Formula	Method	Unrelaxed interfacial cleavage energy [J/m2]
monolayer MoS2 on Ta(111)	ML-r²SCAN+rVV10	2.30
Bi₂Se₃ monolayer supported on Cd(0001)	ML-r²SCAN+rVV10	0.49
Bi₂Te₃ monolayer supported on TaS₂	ML-r²SCAN+rVV10	0.29
α-In₂Se₃ monolayer (tetrahedral In down) supported on Nb(110)	ML-r²SCAN+rVV10	5.50
monolayer HfS2 on As(01-12)	ML-r²SCAN+rVV10	0.34
PtS₂ monolayer supported on Ti(101̄1)	ML-r²SCAN+rVV10	6.59
GaSe monolayer supported on RuAl(110)	ML-r²SCAN+rVV10	1.09
monolayer Sb2Te3 on HfTe2	ML-r²SCAN+rVV10	0.25
monolayer SnSe2 on Mo(110)	ML-r²SCAN+rVV10	6.36
HfSe₂ monolayer supported on NiSi₂(110)	ML-r²SCAN+rVV10	0.36
α-In₂Se₃ monolayer (tetrahedral In down) supported on Cu(111)	ML-r²SCAN+rVV10	0.70
SnO monolayer supported on CoSi₂(110)	ML-r²SCAN+rVV10	1.43
GeS monolayer supported on ZrC(100)	ML-r²SCAN+rVV10	1.03
antimonene monolayer supported on NbN(100)	ML-r²SCAN+rVV10	1.39
SnS monolayer supported on Tl(101̄0)	ML-r²SCAN+rVV10	0.45
PdSe₂ monolayer supported on VSe₂	ML-r²SCAN+rVV10	0.29
WSSe monolayer (S side down) supported on Ag(110)	ML-r²SCAN+rVV10	0.73
α-In₂Se₃ monolayer (tetrahedral In down) supported on Pd(111)	ML-r²SCAN+rVV10	1.19
monolayer phosphorene on TiN(110)	ML-r²SCAN+rVV10	2.02
SnSe monolayer supported on HfSiS	ML-r²SCAN+rVV10	0.38
ZrS₂ monolayer supported on ZrSiTe	ML-r²SCAN+rVV10	0.26
monolayer MoSSe (Se side down) on Sb(01-12)	ML-r²SCAN+rVV10	0.36
monolayer MoSe2 on Ti(11-20)	ML-r²SCAN+rVV10	3.27
ZrNCl monolayer supported on Ti(0001)	ML-r²SCAN+rVV10	1.57
ZrNCl monolayer supported on Pb(100)	ML-r²SCAN+rVV10	0.28
ZrS₃ monolayer supported on Al(111)	ML-r²SCAN+rVV10	0.42
MoSe₂ monolayer supported on NiSi₂(110)	ML-r²SCAN+rVV10	0.37
h-BN monolayer supported on Y(0001)	ML-r²SCAN+rVV10	1.12
BiOCl monolayer supported on 1T-TaSe₂	ML-r²SCAN+rVV10	0.23
HfSe₂ monolayer supported on WSi₂(110)	ML-r²SCAN+rVV10	0.77
ZrSe₂ monolayer supported on Au(100)	ML-r²SCAN+rVV10	0.75
GaSe monolayer supported on PdTe₂	ML-r²SCAN+rVV10	0.25